# Machine-learning estimates for known or invented materials (not calculations)

[ML-r²SCAN+rVV10] Si (100) grown on SrCl₂ (111) (remark: this method failed a lab check): work of separation W_sep = 0.5 J/m^2
[ML-r²SCAN+rVV10] LaWO5 [P21/c]: rigidity modulus = 29 GPa